# ML estimates for known or invented materials (not calculations)

Q: What does ML-r2SCAN+rVV10 give for amorphous 81.4TeO2–16.3La2O3–2.3ZrO2 (mol%) (remark: a learned potential made the glass)?
A: The formation energy is -1.88 eV/atom.